## glassy (In2O3)0.5(ZnO)0.462(Ga2O3)0.038
ML-r2SCAN+rVV10 results
remark: a learned potential made the glass
density: 6.52 g/cm³

## amorphous Ti50Co30Ba20 oxynitride with 8% N
ML-r2SCAN+rVV10 results
remark: a learned potential made the glass
density: 4.73 g/cm³

## glassy (HfO2)0.825(Nb2O5)0.058(ZrO2)0.116
ML-r2SCAN+rVV10 results
remark: a learned potential made the glass
density: 8.51 g/cm³

## glassy (SiO2)0.494(Ta2O5)0.235(HfO2)0.272
ML-r2SCAN+rVV10 results
remark: a learned potential made the glass
density: 5.66 g/cm³